Estimated by a model fitted to DFT

surrogate HSE06 gives interstitial Cr next to interstitial Ni in diamond cubic Si (Fd-3m) a binding energy (E$_F$ at the CBM, energy released on pairing) of 0.3 eV.
ML-HSE06 gives C$_\text{O}$-As$_\text{Hf}$ in monoclinic hafnium oxide (remark: shallow levels aren't counted) a (7+/5+) charge transition level below the CBM of 4.7 eV.
estimated HSE06 gives Mn$_\text{Zn}$-Ca$_\text{In}$ in IGZO (InGaZnO$_4$) (P2/m) (chemically ordered alloy) (remark: shallow levels aren't counted) a (+/0) charge transition level above the VBM of 0.79 eV.
ML-HSE06 gives Mn on Zr's site next to Sr on Zr's site in monoclinic ZrO2 (P21/c) a binding energy ((Mn$_\text{Zr}$–Sr$_\text{Zr}$)$^{2-}$ formed from Mn$_\text{Zr}^{0}$ + Sr$_\text{Zr}^{2-}$, energy released on pairing) of 0.41 eV.